Surrogate-model predictions

crystal, method, remark, work of separation [J/m²]
Al(100) [Fm-3m]/PbBr₂(001) [Pnma], surrogate r2SCAN+rVV10, this method failed a lab check: work of separation, 0.38
InGaP₂(100) [P-4m2] [zincblende (110)]/FeSe₂(101) [Pnnm], surrogate r2SCAN+rVV10, -, 0.88
Sr₃Ti₂O₇(001) [I4/mmm]/AlP(100) [F-43m], surrogate r2SCAN+rVV10, -, 1.71
I4/mcm Nb5Si3(100) on Fm-3m SnTe(100), surrogate r2SCAN+rVV10, this method failed a lab check: work of separation, 2.24